Estimates for ideal, clean interfaces

estimated r2SCAN+rVV10 run on Cu(001)/YF₃(001) interface (remark: this method failed a lab check: a work of adhesion's change between two substrates) finished: W_sep = 0.7 J/m2
estimated r2SCAN+rVV10 run on I4/mcm CuAl2(110) on I4/mcm Ta2B(001) finished: W_sep = 3.5 J/m2
estimated r2SCAN+rVV10 run on Ba₂PbO₄(112) [I4/mmm] on an AlN(101̄0) [P6₃mc] substrate finished: W_sep = 2.1 J/m2
estimated r2SCAN+rVV10 run on RbNdS₂(101̄4) [R3̄m] on a Ca₂SiO₄(010) [Pnma] substrate finished: W_sep = 0.9 J/m2
estimated r2SCAN+rVV10 run on ZnGa₂O₄(110) [Fd3̄m] on a BaMgF₄(010) [Cmc2₁] substrate finished: W_sep = 0.8 J/m2
estimated r2SCAN+rVV10 run on Co₂FeAl(111) [Fm3̄m] on a ScTe(101̄0) [P6₃/mmc] substrate finished: W_sep = 2.1 J/m2
estimated r2SCAN+rVV10 run on I4/mmm ZrAl3(001) on P4/nmm Ba2OTe(001) (remark: this method failed a lab check: work of separation) finished: W_sep = 0.4 J/m2
estimated r2SCAN+rVV10 run on HfTe₅(010) [Cmcm] on an Y₃Ge₄(001) [Cmcm] substrate finished: W_sep = 0.9 J/m2
estimated r2SCAN+rVV10 run on P-31c Ti3O(10-10) on P-3m1 ThCu2P2(0001) (remark: this method failed a lab check: work of separation) finished: W_sep = 2.7 J/m2
estimated r2SCAN+rVV10 run on Nb(110)/LaInO₃(100) interface (remark: this method failed a lab check: a work of adhesion's change between two substrates) finished: W_sep = 3 J/m2
estimated r2SCAN+rVV10 run on Ir₂Si(010) [Pnma] on a CaF₂(110) [Fm3̄m] substrate (remark: this method failed a lab check: work of separation) finished: W_sep = 0.5 J/m2
estimated r2SCAN+rVV10 run on Ti₂N(110) [P4₂/mnm] on a CaIn₂P₂(0001) [P6₃/mmc] substrate (remark: this method failed a lab check: work of separation) finished: W_sep = 2.8 J/m2
estimated r2SCAN+rVV10 run on P4/nmm ZrSiS(001) on Pnma Sb2S3(100) (remark: this method failed a lab check: work of separation) finished: W_sep = 0.3 J/m2
estimated r2SCAN+rVV10 run on C2/m Gd3BiO3(100) on Pm-3m CsCl(110) finished: W_sep = 0.7 J/m2
estimated r2SCAN+rVV10 run on TiC(100) [Fm3̄m] on an In₄Sn₃O₁₂(011̄) [P1̄] substrate (remark: this method failed a lab check: work of separation) finished: W_sep = 1.6 J/m2
estimated r2SCAN+rVV10 run on ZnGa₂O₄(111) [Fd3̄m] on an Al₅C₃N(0001) [P6₃/mmc] substrate finished: W_sep = 2 J/m2
estimated r2SCAN+rVV10 run on I4/mmm VNi3(101) on Fm-3m Co2MnSi(110) finished: W_sep = 4.7 J/m2
estimated r2SCAN+rVV10 run on Ni₂In₃(011̄1) [P3̄m1] on a V₃B₄(001) [Immm] substrate finished: W_sep = 3.8 J/m2
estimated r2SCAN+rVV10 run on P3121 GaPO4(10-10) on P63mc AlN(11-20) finished: W_sep = 1.5 J/m2
estimated r2SCAN+rVV10 run on HoMg(100) [Pm3̄m] on a Li₃P(0001) [P6₃/mmc] substrate (remark: this method failed a lab check: work of separation) finished: W_sep = 1.1 J/m2
estimated r2SCAN+rVV10 run on LaMg(100) [Pm3̄m] on a ZnGa₂Te₄(100) [I4̄] substrate (remark: this method failed a lab check: work of separation) finished: W_sep = 2 J/m2
estimated r2SCAN+rVV10 run on P-421c Pd4Se(100) on I-42d CuGaS2(101) (remark: this method failed a lab check: work of separation) finished: W_sep = 1.9 J/m2
estimated r2SCAN+rVV10 run on Zn(0001) [P6₃/mmc] on a WC(101̄0) [P6̄m2] substrate finished: W_sep = 2 J/m2
estimated r2SCAN+rVV10 run on Cmcm YGe3(001) on P6/mmm TiB2(0001) finished: W_sep = 3.8 J/m2
estimated r2SCAN+rVV10 run on Li(110) [Im3̄m] on a Mo₂N(101) [I4₁/amd] substrate finished: W_sep = 2.6 J/m2
estimated r2SCAN+rVV10 run on Al₃Sc(111)/V-terminated V₃Si(001) interface (remark: this method has passed no lab check, and failed one on pairs that react) finished: W_sep = 3.3 J/m2
estimated r2SCAN+rVV10 run on YB₁₂(111) [Fm3̄m] on a MgB₂(101̄0) [P6/mmm] substrate finished: W_sep = 3.9 J/m2
estimated r2SCAN+rVV10 run on P-43m Cu3TaSe4(100) on Pnma Sb2S3(101) finished: W_sep = 0.5 J/m2
estimated r2SCAN+rVV10 run on YCo₅(0001) [P6/mmm] on a Ta₅Ge₃(110) [I4/mcm] substrate finished: W_sep = 4.6 J/m2
estimated r2SCAN+rVV10 run on TaC(100) [Fm3̄m] on a Te(101̄0) [P3₁21] substrate (remark: this method failed a lab check: work of separation) finished: W_sep = 1.4 J/m2
estimated r2SCAN+rVV10 run on TiSe₂(0001) [P3̄m1] on a TbTe(100) [Fm3̄m] substrate finished: W_sep = 0.9 J/m2
estimated r2SCAN+rVV10 run on Cu₃Al(100) [Pmmn] on a FeNi₃(110) [Pm3̄m] substrate finished: W_sep = 3.5 J/m2